Machine-learning estimates, not calculations

LaGa2(0001) (P6/mmm) grown on ZnS(100) (F-43m) by ML-predicted r2SCAN+rVV10 (remark: this method failed a lab check: work of separation) → work of separation 1.9 J/m²
V8N(100) (P42/mnm) grown on BaSe3(101) (P-421m) by ML-predicted r2SCAN+rVV10 (remark: this method failed a lab check: work of separation) → work of separation 3.6 J/m²
Co2MnGa(110) (Fm-3m) grown on PdGa(110) (P213) by ML-predicted r2SCAN+rVV10 → work of separation 3.3 J/m²
Imma BaAg2(011) on Fd-3m Fe3O4(111) by ML-predicted r2SCAN+rVV10 → work of separation 1.5 J/m²
Yb(110) (Fm-3m) grown on ZrW2(111) (Fd-3m) by ML-predicted r2SCAN+rVV10 → work of separation 2.4 J/m²
Fm-3m Rh(111) on P42/mnm SnO2(100) by ML-predicted r2SCAN+rVV10 (remark: this method failed a lab check: work of separation) → work of separation 1.6 J/m²
Y(0001) in contact with S-terminated Ti2SC(0001) (211 MAX structure) by ML-predicted r2SCAN+rVV10 (remark: this method has passed no lab check, and failed one on pairs that react) → work of separation 3.5 J/m²
Fm-3m CaF2(111) on Fm-3m K2PdCl6(111) by ML-predicted r2SCAN+rVV10 → work of separation 0.4 J/m²
Sr3SnO(100) (Pm-3m) grown on LuRh2(100) (Fd-3m) by ML-predicted r2SCAN+rVV10 → work of separation 2.7 J/m²
NiO(100) (Fm-3m) grown on Mg3NF3(100) (Pm-3m) by ML-predicted r2SCAN+rVV10 → work of separation 2.3 J/m²
Pd7Se2(001) (P21/c) grown on BaO(100) (Fm-3m) by ML-predicted r2SCAN+rVV10 (remark: this method failed a lab check: work of separation) → work of separation 1.2 J/m²
I-4 Zr3Te(101) on P-3m1 Sc2C(0001) by ML-predicted r2SCAN+rVV10 → work of separation 2.2 J/m²
Fd-3m LiGa(111) on Fm-3m ThN(100) by ML-predicted r2SCAN+rVV10 → work of separation 1.5 J/m²
TiIr3(110) (Pm-3m) grown on Bi2Te2Se(0001) (R-3m) by ML-predicted r2SCAN+rVV10 (remark: this method failed a lab check: work of separation) → work of separation 2.1 J/m²
R-3m YOF(0001) on R-3c Ga2O3(0001) by ML-predicted r2SCAN+rVV10 → work of separation 0.5 J/m²
Fm-3m TiC(100) on Fd-3m Lu2Ti2O7(100) by ML-predicted r2SCAN+rVV10 (remark: this method failed a lab check: work of separation) → work of separation 1 J/m²
Pm-3m PdCu3(111) on Pm-3m VIr3(100) by ML-predicted r2SCAN+rVV10 → work of separation 4.5 J/m²
Pm-3m LaZn(110) on Pm-3m MgAg(110) by ML-predicted r2SCAN+rVV10 → work of separation 1.8 J/m²
Co(0001) in contact with KMgF3(110) (cubic perovskite structure) by ML-predicted r2SCAN+rVV10 (remark: this method failed a lab check: a work of adhesion's change between two substrates) → work of separation 0.5 J/m²
ScPd3(100) (Pm-3m) grown on SrAl4O7(110) (C2/c) by ML-predicted r2SCAN+rVV10 (remark: this method failed a lab check: work of separation) → work of separation 1.9 J/m²
TiRe(111) (Pm-3m) grown on InSe(0001) (P63/mmc) by ML-predicted r2SCAN+rVV10 (remark: this method failed a lab check: work of separation) → work of separation 2 J/m²
Cu(001) in contact with PtSi(111) (MnP structure) by ML-predicted r2SCAN+rVV10 (remark: this method has passed no lab check, and failed one on pairs that react) → work of separation 2.9 J/m²
Zr5Te4(110) (I4/m) grown on Hf3Ge2(111) (P4/mbm) by ML-predicted r2SCAN+rVV10 → work of separation 2 J/m²
Pm-3m ScPt3(110) on Fm-3m CrN(100) by ML-predicted r2SCAN+rVV10 (remark: this method failed a lab check: work of separation) → work of separation 2.8 J/m²
Ir2P(100) (Fm-3m) grown on TlErS2(0001) (R-3m) by ML-predicted r2SCAN+rVV10 (remark: this method failed a lab check: work of separation) → work of separation 1.1 J/m²
Ta2C(01-11) (P-3m1) grown on SrTiO3(110) (Pm-3m) by ML-predicted r2SCAN+rVV10 (remark: this method failed a lab check: work of separation) → work of separation 2.3 J/m²
Pt(001) in contact with RuB2(110) (ruthenium diboride structure) by ML-predicted r2SCAN+rVV10 (remark: this method has passed no lab check, and failed one on pairs that react) → work of separation 4.7 J/m²
AlB2(10-11) (P6/mmm) grown on ThGe(100) (Fm-3m) by ML-predicted r2SCAN+rVV10 → work of separation 2.3 J/m²
Zr5Al3C(10-10) (P63/mcm) grown on Mo3Te4(11-20) (R-3) by ML-predicted r2SCAN+rVV10 → work of separation 1.7 J/m²
AcOCl(001) (P4/nmm) grown on LaAlO3(01-12) (R-3c) by ML-predicted r2SCAN+rVV10 → work of separation 0.5 J/m²
ErMg(100) (Pm-3m) grown on TaSi2(10-11) (P6422) by ML-predicted r2SCAN+rVV10 → work of separation 3.3 J/m²
NdCd(110) (Pm-3m) grown on SnO2(110) (P42/mnm) by ML-predicted r2SCAN+rVV10 (remark: this method failed a lab check: work of separation) → work of separation 2.8 J/m²